Machine-learning estimates, not calculations

ML-HSE06 hybrid DFT predicts that scandium at the zinc position neighboring tantalum at the gallium position in InGaZnO4 (P2/m) (ordered alloy structure) has an E_bind (energy released on pairing) for neutral defects of -0.45 eV.
ML-estimated HSE06 hybrid DFT gives zinc at the tungsten position neighboring a vacancy on the selenium sublattice in 2H-WSe2 (P63/mmc) an E_bind (energy released on pairing) for Zn_W²⁻ + V_Se⁰ ⇌ (Zn_W-V_Se)²⁻ of 0.65 eV.
ML-estimated HSE06 hybrid DFT gives interstitial H next to interstitial N in HfO2 (Pca21) an E_bind (energy released on pairing) for neutral defects of 3.6 eV.
ML-predicted HSE06 hybrid DFT gives copper at the silicon position neighboring hafnium at the silicon position in α-quartz SiO2 (P3221) an E_bind (energy released on pairing) for Cu_Si⁰ + Hf_Si⁰ ⇌ (Cu_Si-Hf_Si)⁰ of 0.79 eV.
surrogate HSE06 hybrid DFT gives a vacancy on the carbon sublattice neighboring chromium at an interstitial site in 3C-SiC (F-43m) an E_bind (energy released on pairing) for V_C²⁺ + Cr_i⁺ ⇌ (V_C-Cr_i)³⁺ of 0.81 eV.
surrogate HSE06 hybrid DFT predicts that tin at the titanium position neighboring tungsten at the titanium position in anatase TiO2 has an E_bind (energy released on pairing) for Sn_Ti⁰ + W_Ti²⁺ ⇌ (Sn_Ti-W_Ti)²⁺ of 0.04 eV.
ML-predicted HSE06 hybrid DFT predicts that tantalum at the zinc position neighboring a vacancy on the tellurium sublattice in ZnTe has an E_bind (energy released on pairing) for Ta_Zn⁺ + V_Te²⁺ ⇌ (Ta_Zn-V_Te)³⁺ of -0.54 eV.
ML-HSE06 hybrid DFT gives a vacancy on the oxygen sublattice neighboring sodium at an interstitial site in alpha-quartz GeO2 (P3121) an E_bind (energy released on pairing) for V_O⁰ + Na_i⁺ ⇌ (V_O-Na_i)⁺ of 0.06 eV.